Estimates for ideal, clean interfaces

With ML-r²SCAN+rVV10, we obtain for Fdd2 Y3Ge5(010) on Im-3m V(100) a work of separation of 2.91 J/m^2.